Surrogate-model predictions

LuRh2 (111) grown on CaAl4O7 (100) by ML-estimated r2SCAN+rVV10 (remark: this method failed a lab check: work of separation) => work of separation (WoS) 1.78 J/m2